Surrogate-model predictions

ML-r2SCAN + spin-orbit coupling predicts that Pu₂O₅H₂ in Cmmm has a spin-splitting parameter α of the conduction band of 0.0000 eV Å.
ML-r2SCAN + spin-orbit coupling predicts that SrPtO₃ in I23 has a spin-splitting parameter α of the conduction band of 0.2273 eV Å.
ML-r2SCAN + spin-orbit coupling predicts that AgMgCl₃ in Cm has a spin-splitting parameter α of the conduction band of 0.0567 eV Å.
ML-r2SCAN + spin-orbit coupling gives PbTeO₃ (lead(II) tellurite) in P2₁/c a spin-splitting parameter α of the conduction band of 0.0000 eV Å.
ML-r2SCAN + spin-orbit coupling gives Tl₃BrCl₂ in Immm a spin-splitting parameter α of the conduction band of 0.0000 eV Å.
ML-r2SCAN + spin-orbit coupling predicts that Sr4Al7InS16 in Cccm has a spin-splitting parameter α of the conduction band of 0.0000 eV Å.
ML-r2SCAN + spin-orbit coupling predicts that Mg₂ZrO₄ in C2/m has a spin-splitting parameter α of the conduction band of 0.0000 eV Å.
ML-r2SCAN + spin-orbit coupling predicts that NaAgCeS₃ in P2₁/m has a spin-splitting parameter α of the conduction band of 0.0000 eV Å.
ML-r2SCAN + spin-orbit coupling gives CeInO3 in P21/c a spin-splitting parameter α of the conduction band of 0.0000 eV Å.
ML-r2SCAN + spin-orbit coupling gives GeSF₂ in Pnna a spin-splitting parameter α of the conduction band of 0.0000 eV Å.
ML-r2SCAN + spin-orbit coupling gives Ga2O2Se in C2/c a spin-splitting parameter α of the conduction band of 0.0000 eV Å.
ML-r2SCAN + spin-orbit coupling predicts that ThBeTb₂N₄ in Cmcm has a spin-splitting parameter α of the conduction band of 0.0000 eV Å.